Properties predicted by machine learning for known or invented materials (not simulated directly):

Task: estimate the ML-r²SCAN+rVV10 with HSE06 band edges result for Pt3Sn(111) on BN(110) (zinc blende structure).
Answer: electron Schottky barrier 2.8 eV

Q: What does ML-r²SCAN+rVV10 with HSE06 band edges give for Ni(001) on V2O5(001) (shcherbinaite structure)?
A: The electron Schottky barrier is 0.5 eV.

Q: What does ML-r²SCAN+rVV10 with HSE06 band edges give for a molybdenum(110)/β-NaFeO2-type lithium gallate (010) stack?
A: The electron Schottky barrier is 1.0 eV.

Task: estimate the ML-r²SCAN+rVV10 with HSE06 band edges result for a scandium trialuminide (111)/M′-fergusonite-type yttrium tantalate (−111) stack.
Answer: electron Schottky barrier 1.3 eV

Q: What does ML-r²SCAN+rVV10 with HSE06 band edges give for a sodium(110)/valentinite-type antimony trioxide (100) stack?
A: The electron Schottky barrier is 0.2 eV.

Q: What does ML-r²SCAN+rVV10 with HSE06 band edges give for a beryllium(0001)/gallium oxide (01−12) (corundum type) stack?
A: The electron Schottky barrier is 0.6 eV.

Task: estimate the ML-r²SCAN+rVV10 with HSE06 band edges result for a nickel(001)/bixbyite-type yttrium oxide (110) stack.
Answer: electron Schottky barrier 2.3 eV

Task: estimate the ML-r²SCAN+rVV10 with HSE06 band edges result for Cr(110) on Li2SiO3(100) (lithium metasilicate structure).
Answer: electron Schottky barrier 2.5 eV